Approximate values from a learned model for materials that may not exist.

Within ML-r2SCAN+rVV10 with HSE06 band edges, trigonal SrMg<sub>2</sub>Sb<sub>2</sub>(10-11) covered by body-centered cubic Nb(100) (remark: this method failed a lab check) is found to have an n-type Schottky barrier height of 0.21 eV.